Output of a DFT surrogate for possibly hypothetical materials (not calculations)

* Ca2YScBi2O12 in P-31c, no. 163: ML-r²SCAN shear modulus 40 GPa
* CoPdAs in P4/nmm: ML-r²SCAN shear modulus 53 GPa
* Ti2Ge3 in Pmmn, no. 59: ML-r²SCAN+rVV10 shear modulus 83 GPa
* ScHfAu in Cmcm, no. 63: ML-r²SCAN shear modulus 49 GPa
* Sr18Co12O35 in P1, no. 1: ML-r²SCAN+U shear modulus 53 GPa
* SrInF4 in P-1, no. 2: ML-r²SCAN+U shear modulus 26 GPa
* La2Si3 in Cmcm, no. 63: ML-r²SCAN shear modulus 46 GPa
* Sc4Si in Pbcm, no. 57: ML-r²SCAN shear modulus 41 GPa